According to ML-r2SCAN with HSE06 band edges, C on S's site in MgS (Fm-3m) (in the growth that favours it most) (remark: further charges may be stable) has a formation energy (EF = Eg/2) of 3.27 eV.

According to ML-r2SCAN with HSE06 band edges, gold substituting for silver in CdAg2GeSe4 (I-4, no. 82) (under the most favorable growth conditions for the defect) (remark: further charges may be stable) has a formation energy (EF = Eg/2) of 0.35 eV.

At the ML-r2SCAN with HSE06 band edges level, niobium substituting for zirconium in Zr2N2Se (P63/mmc, no. 194) (under the most favorable growth conditions for the defect) (remark: further charges may be stable) shows a formation energy (EF = Eg/2) of 0.11 eV.

According to ML-r2SCAN with HSE06 band edges, Mg on Al's site in La2ScAlO6 (P21/c) (in the growth that favours it most) (remark: further charges may be stable) has a formation energy (EF = Eg/2) of -0.91 eV.

At the ML-r2SCAN with HSE06 band edges level, a nickel antisite on the calcium site in TiNiCa2O5 (P21/m, no. 11) (under the most favorable growth conditions for the defect) (remark: further charges may be stable) shows a formation energy (EF = Eg/2) of 1.07 eV.

At the ML-r2SCAN+rVV10 with HSE06 band edges level, potassium substituting for barium in Ba2SO (P-3m1, no. 164) (under the most favorable growth conditions for the defect) (remark: further charges may be stable) shows a formation energy (EF = Eg/2) of -0.13 eV.

According to ML-r2SCAN with HSE06 band edges, erbium substituting for yttrium in YCsGeS4 (P21, no. 4) (under the most favorable growth conditions for the defect) (remark: further charges may be stable) has a formation energy (EF = Eg/2) of 0.01 eV.

At the ML-r2SCAN with HSE06 band edges level, Li on Sc's site in BaLiScS3 (Cmcm) (in the growth that favours it most) (remark: further charges may be stable) shows a formation energy (EF = Eg/2) of 0.56 eV.

According to an ML model of the study of a defect (r2SCAN+rVV10, against HSE06's band edges), interstitial H in As2Te2O (R-3m) (remark: further charges may be stable) has a defect formation energy at mid-gap under the most favorable growth conditions of 1.22 eV.

At the ML-r2SCAN with HSE06 band edges level, Ca on Sr's site in Sr3CaO4 (Cmmm) (in the growth that favours it most) (remark: further charges may be stable) shows a formation energy (EF = Eg/2) of -0.03 eV.

According to ML-r2SCAN+rVV10 with HSE06 band edges, an arsenic vacancy in Zn4As6S18 (C2/m, no. 12) (under the most favorable growth conditions for the defect) (remark: further charges may be stable) has a formation energy (EF = Eg/2) of 1.34 eV.

According to an ML model of the study of a defect (r2SCAN, against HSE06's band edges, with one trapped carrier's self-interaction removed), phosphorus substituting for sulfur in Be2ZnSeS2 (Cmc21, no. 36) (remark: further charges may be stable) has a defect formation energy at mid-gap under the most favorable growth conditions of 0.24 eV.

According to an ML model of the study of a defect (r2SCAN, against HSE06's band edges, with one trapped carrier's self-interaction removed), fluorine substituting for sulfur in CdCu2SiS4 (I-42m, no. 121) (remark: further charges may be stable) has a defect formation energy at mid-gap under the most favorable growth conditions of 1.49 eV.

According to ML-r2SCAN with HSE06 band edges, interstitial H in Hf3SnO8 (P2) (in the growth that favours it most) (remark: further charges may be stable) has a formation energy (EF = Eg/2) of 0.37 eV.

According to ML-r2SCAN with HSE06 band edges, F on O's site in Pb3ZrTi2O9 (Cm) (in the growth that favours it most) (remark: further charges may be stable) has a formation energy (EF = Eg/2) of -0.12 eV.

According to ML-r2SCAN with HSE06 band edges, dysprosium substituting for indium in InPrO3 (Pnma, no. 62) (under the most favorable growth conditions for the defect) (remark: further charges may be stable) has a formation energy (EF = Eg/2) of 0.39 eV.